Crystal  Symmetry  Case  Method  Remark  Result
Ca$_2$SiS$_4$ (10-2)  P2$_1$/m, No. 11  from the bulk band edges  ML-r²SCAN  -  ionization energy 5.1 eV
amorphous Ni38Y33Hf29 oxynitride with 50% N  -  -  ML-r2SCAN+rVV10  a learned potential made the glass  Young's modulus 122 GPa
Y2Pt5Ge2  P4/mmm  (101) surface  ML-r²SCAN  -  work function 4.3 eV
largely disordered Zn3Ca on amorphous Al2O3  -  -  ML-r²SCAN  a learned potential made the glass  unrelaxed work of separation 2.3 J/m²
Y$_3$BC$_2$  Cm, No. 8  -  ML-r2SCAN, quasi-harmonic to first order  -  mean linear thermal expansion at 300 K by r2SCAN 7 10⁻⁶/K
TiRe on GaN(10-10)  -  -  ML-r²SCAN  -  interface energy 1.0 J/m²
CdS$_{1-x}$Te$_x$ (x = 0.125)/InAs$_{1-x}$P$_x$ (x = 0.0625) heterostructure on GaP(001)  -  -  ML-HSE06 with spin–orbit coupling  this method failed a lab check  electron barrier from the first layer into the second -0.1 eV
Ra$_3$LiSbO$_6$  R-3c, No. 167  -  ML-HSE06  -  electronic permittivity 3.7
Be$_2$MgS$_3$  Cc, No. 9  Co$_\text{Mg}$ center  an ML model of the study of a defect (r2SCAN, against HSE06's band edges)  further charges may be stable  defect's formation energy in mid-gap, under the growth that favours it 0.0 eV
BeCl$_2$  I4$_1$/amd, No. 141  interstitial beryllium diffusion, ion charge: 2, path: the easiest  ML-HSE06 on a learned potential's paths  -  migration barrier 0.5 eV
Ge$_8$Te$_7$S  R3m, No. 160  Ge_Te–Te_Ge double antisite, charge: 0  ML-r2SCAN+rVV10  -  energy to exchange two nearby atoms 1.2 eV
Ga$_2$GeO$_5$  R-3m, No. 166  Ga$_\text{i}$ center, growth conditions giving the lowest defect formation energy  ML-r2SCAN with HSE06 band edges  further charges may be stable  formation energy with Fermi level in mid gap 0.1 eV
SnZr$_3$  Pmna, No. 53  Sn_Zr–Zr_Sn double antisite, charge: 0  ML-r²SCAN  -  energy to exchange two nearby atoms 1.4 eV
WPtCoNb  P4/mbm, No. 127  -  ML-r²SCAN  -  plasma frequency 4.6 eV
Ba3FeV2O9  P4mm  -  ML-r²SCAN  -  estimated band gap 0.1 eV
Pm-3m ScAl3(110) on Fm-3m RbBr(100)  -  -  ML-r2SCAN+rVV10 with HSE06 band edges  this method failed a lab check  electron barrier 0.9 eV